Estimates from a network trained on simulations for possibly hypothetical materials.

ML-r²SCAN run on Hg3MgPd5 (C2/m, monoclinic) finished: E_form = -0.33 eV/atom
ML-r2SCAN+rVV10 run on PbCs2Cl4 (C2/m, monoclinic), (20-1) face finished: ionization potential = 5.86 eV